Source of all values: a machine-learned model estimating the named method's output, not calculations or measurements. Some random noise has been added.

The work of separation after relaxation that ML-estimated r2SCAN assigns to Rh(001) on B-terminated NbB2(0001) (aluminium diboride structure) with an amount of N equivalent to 1/4 ML trapped beneath the film (remark: not checked against measurements) is about 2.89 J m⁻².
Turning to Au(111) on Mo-terminated MoB2(0001) (rhombohedral MoB2 structure) with 9.1 atoms of Ti per square nanometre where the two meet (remark: not checked against measurements), the ML-estimated r2SCAN work of separation amounts to about 3.9 J m⁻².
Question: For the Sb(0001)/AlN(11-20) (wurtzite structure) interface after the addition of O at a dose of 7.5e14 cm^-2 (remark: not checked against measurements), what is the relaxed work of adhesion in ML-estimated r2SCAN? Answer: 0.6 J m⁻².
Next is W(110) in contact with TaN-terminated TaN(10-11) (tungsten carbide structure) across an interface containing 0.92 ML of Mg (remark: not checked against measurements), where ML-estimated r2SCAN puts the work of separation (relaxed, with the impurity staying on whichever surface gives the lower energy) at about 2.3 J m⁻².
We report the ML-estimated r2SCAN interfacial work of separation (both surfaces relaxed, impurity retained by the one that binds it more strongly) for the Cu(111)/Nb-terminated NbB2(0001) (aluminium diboride structure) boundary decorated with 1.2e15 atoms/cm² of H (remark: not checked against measurements) as about 1.9 J m⁻².
For the relaxed separation energy per unit area for the CuPd(110)-on-Mo2N(001) (anti-anatase structure) interface carrying a sheet density of 8.3e14 C atoms per cm² (remark: not checked against measurements), the ML-estimated r2SCAN value is about 1.0 J m⁻².
Here the separation energy per unit area (after relaxation, impurity kept on the side that minimizes the energy) for the Ce(001)/Ta2C(01-12) (anti-CdI2 structure) interface with 1/2 ML of F (remark: this method has passed no lab check, and failed one on pairs that react) is given by ML-estimated r²SCAN+rVV10 as about 2.8 J m⁻².
Q: What is the ML-estimated r²SCAN+rVV10 work of adhesion (energy per area to part the interface into relaxed surfaces, leaving the impurity where the energy is lower) for Cr(110) on C-terminated WC(0001) (tungsten carbide structure) with a sheet density of 9.6e14 O atoms per cm² where the two meet (remark: this method has passed no lab check, and failed one on pairs that react)? A: 2.7 J m⁻².
The value we adopt for the ML-estimated r²SCAN+rVV10 work of separation (relaxed separated slabs minus the joined interface, per unit area, with the impurity on its preferred side) of the interface between RuAl(110) and YF3(111) (β-YF3 structure) containing 0.22 ML of H (remark: this method failed a lab check: a work of adhesion's change between two substrates) is 0.59 J m⁻².
Turning to a film of RuAl(110) on LaScO3(001) (orthorhombic perovskite structure) with F at a coverage of 0.56 ML at the interface (remark: not checked against measurements), the ML-estimated r2SCAN relaxed work of separation (cost per unit area of detaching the film, with the impurity on the more favourable face) amounts to 1.27 J m⁻².
Result for a film of Au(111) on B-terminated NbB2(0001) (aluminium diboride structure) with 12.0 atoms/nm² of C at the interface (remark: not checked against measurements), ML-estimated r2SCAN level, relaxed interfacial work of separation: 0.1 J m⁻².
The entry for Cu(111) on TiN(110) (rock salt structure) with O at an areal density of 3.2 nm^-2 trapped beneath the film (remark: this method has passed no lab check, and failed one on pairs that react) records the ML-estimated r²SCAN+rVV10 relaxed work of adhesion as 1.6 J m⁻².
Estimated relaxed adhesion energy (work per area to split the interface, minimized over which surface keeps the impurity) for the Sr(001)/ZrC(001) (rock salt structure) interface after the addition of S at 12.5 atoms per nm² (remark: not checked against measurements) (ML-estimated r2SCAN): 0.1 J m⁻².
